| Crystal | Symmetry | System | Theory | Remark | Result |
|---|---|---|---|---|---|
| InMo(AsO4)3 | R-3 | (0001) surface | ML-r2SCAN | - | ionization energy 8.44 eV |
| monoclinic CaBiBSeS$_{3}$ | C2/m | - | ML-r2SCAN | - | electronic permittivity 6.97 |
| ZrSi$_{2}$ contact to GaN(0001) | - | - | ML-r2SCAN | - | interface energy 0.62 J/m² |
| melt-quenched amorphous Sb$_{19}$Se$_{67}$Te$_{14}$ | - | - | ML-r2SCAN+D3 | a learned potential made the glass | formation energy -0.02 eV/atom |
| amorphous Zn50Ge41Hf9 oxide | - | - | ML-r2SCAN | a learned potential made the glass | static dielectric constant 11.6 |
| cubic Li$_{2}$S(110)/rhombohedral CrCl$_{3}$(0001) | - | - | ML-r2SCAN+rVV10 | this method failed a lab check | work of separation 0.21 J/m² |
| tetragonal Ti$_{3}$Si$_{4}$(112) surface | I4/mmm | - | ML-r2SCAN | - | surface energy 1.69 J/m2 |
| melt-quenched amorphous As$_{7}$S$_{93}$ | - | - | ML-r2SCAN+D3 | a learned potential made the glass | estimated gap without tail states 2.46 eV |
| Ti3Pd2Al | Fd-3m | - | ML-r2SCAN | - | bulk modulus 147 GPa |
| monoclinic LaMn$_{2}$Sn$_{18}$Se$_{6}$ | Pm | - | ML-r2SCAN+rVV10 | - | shear modulus 20.6 GPa |
| cubic Ag(100)/trigonal Ge$_{2}$Sb$_{2}$Te$_{5}$(0001) | - | - | ML-r2SCAN+rVV10 with HSE06 band edges | this method failed a lab check | electron barrier -0.08 eV |
| Pt4WV | P4/mmm | - | ML-r2SCAN | - | plasma frequency 5.22 eV |